1. junction between β-Al1.25Bi0.5Ga0.25O3 and β-In0.5Al1.5O3, strained to β-Al0.25Ga1.75O3 (010): an ML model of a dielectric-dependent hybrid + spin-orbit coupling (remark: this method failed a lab check) valence-band edge of β-Al1.25Bi0.5Ga0.25O3 above that of β-Al1.5In0.5O3 0.64 eV
2. Ag36Si32Sn32 metallic glass: ML-r²SCAN+rVV10 (remark: a learned potential made the glass) density 6.63 g/cm³
3. Na2LiTaS4 [P-42m]: ML-r²SCAN+rVV10 effective mass of holes 2.58 mₑ
4. PbZrO3/Y0.5Bi0.5ScO3 on KTaO3(001): an ML model of a dielectric-dependent hybrid + spin-orbit coupling (remark: this method failed a lab check) conduction-band edge of Y0.5Bi0.5ScO3 above that of PbZrO3 1.23 eV
5. AgSn3Te4 [P4/nmm]: ML-HSE06 predicted band gap Eg 0.00 eV
6. Ba3In2Co2NiN2 [Amm2], one nickel and one indium atom with their lattice sites swapped, charge: 0: ML-r2SCAN total energy change on exchanging the positions of two nearby atoms 1.58 eV
7. PtSi2As4 [R3]: ML-r²SCAN+rVV10 shear modulus G 60 GPa
8. Fm-3m Ag(100) on P-43m Cu3VSe4(100), fit 2: ML-r²SCAN+rVV10 (remark: this method failed a lab check) separation work 1.01 J/m²
9. KCuF4 [P2_1/c]: ML-r2SCAN (remark: without LO-TO splitting) maximum zone-center phonon frequency (no LO-TO splitting) 625 cm-1
10. Sr2BiSb2 [Immm]: ML-PBEsol + spin-orbit coupling room-temperature resistivity 56 μΩ·cm
11. a-B2O3-HfO2-P2O5 (molar ratio 52.3:43.8:3.9): ML-r²SCAN+rVV10 (remark: a learned potential made the glass) formation energy per atom (E_form) -2.89 eV per atom
12. NaB6S9F [Pna21]: ML-HSE06 predicted band gap Eg 4.19 eV
13. interface between VIr3 and GaAs(110): ML-r2SCAN interfacial energy γ 1.17 J/m²
14. a-Al0.63Hf0.29Si0.08O1.33N0.24: ML-r2SCAN (remark: a learned potential made the glass) static relative permittivity 11.8
15. PtInTe [P2_13], (100) surface plane: ML-RPBE ΔE_C (RPBE) 4.38 eV
16. Pm-3m PdCu3(110) on P42/mnm MgSb2O6(001): ML-r²SCAN+rVV10 with HSE06 band edges (remark: this method failed a lab check) n-type barrier height 0.92 eV
17. Ga3Hf on a-HfO2: ML-r2SCAN (remark: a learned potential made the glass) work of separation W_sep without relaxation 1.20 J/m²
18. ZrTaSi [Fmmm], (012) surface plane: ML-r2SCAN surface energy 2.45 J/m²
19. Ba4Si3Zn [Cmme]: ML-r2SCAN free-carrier plasma frequency 1.19 eV
20. Y5Ga2Sb2 [Cmce], (010) surface plane: ML-r2SCAN E_vac − EF 3.95 eV
21. MoTeO6 [P21/c]: ML-HSE06 predicted band gap Eg 2.94 eV
22. La2MgCo2 [P-3m1]: ML-r2SCAN free-carrier plasma frequency 2.17 eV
23. monolayer PdS2/Sn(100): ML-r²SCAN+rVV10 with HSE06 band edges (remark: this method failed a lab check) n-type barrier height 0.48 eV
24. CsMgAsO4 [I-4]: ML-r2SCAN static k value 6.05
25. amorphous As10S90: ML-r²SCAN+D3 (remark: a learned potential made the glass) predicted Eg (without band tails) 2.40 eV
26. Ba(110) on ZnO(10−10) (wurtzite structure): ML-r²SCAN+rVV10 with HSE06 band edges n-type barrier height -0.52 eV
27. monolayer GaS on Cu(111): ML-r²SCAN+rVV10 with HSE06 band edges (remark: this method failed a lab check) n-type barrier height 0.55 eV
28. KLiSO4 [Pna21]: ML-r2SCAN predicted band gap Eg 6.30 eV
29. Cs2BiPaO6 [Fm-3m]: ML-r2SCAN static k value 23.2
30. Rh2Ga3 [I4/mmm]: ML-r2SCAN shear modulus G 57 GPa
31. a-TiO2-ZnO-WO3 (molar ratio 71:18:11): ML-r2SCAN (remark: a learned potential made the glass) static relative permittivity 26.1
32. a-SiO2-B2O3-ZrO2 (molar ratio 61.5:28.2:10.3): ML-r²SCAN with HSE06's shift (remark: a learned potential made the glass; this method failed a lab check) predicted band gap energy by the Tauc method 6.35 eV